A fitted model's guesses for real and hypothetical materials (not simulated directly).

Calculations on BaGeTi2S6 (Pmn21) with ML-HSEsol yield an optical dielectric constant of 8.